film of cubic LiCl (100) on cubic Cs2TeCl6 (100) by ML-r²SCAN+rVV10 with HSE06 band edges => valence offset (film less substrate) -1.7 eV
film of orthorhombic Si2N2O (110) on cubic PbTe (100), lattice match 2 by ML-r²SCAN+rVV10 with HSE06 band edges => valence offset (film less substrate) -2.0 eV
film of cubic SrTiO3 (100) on trigonal BaMg2Sb2 (0001) by ML-r²SCAN+rVV10 with HSE06 band edges => valence offset (film less substrate) -3.2 eV
film of cubic SrF2 (110) on orthorhombic SrGd2O4 (001), lattice match 2 by ML-r²SCAN+rVV10 with HSE06 band edges (remark: 4f levels left out) => valence offset (film less substrate) -3.5 eV